A fitted model's guesses for real and hypothetical materials

Within ML-r2SCAN+rVV10 with HSE06 band edges, a NaScO2(0001) [R-3m]/AlAs(111)A [F-43m] junction is found to have a VBO (NaScO2 relative to AlAs) of -1.3 eV.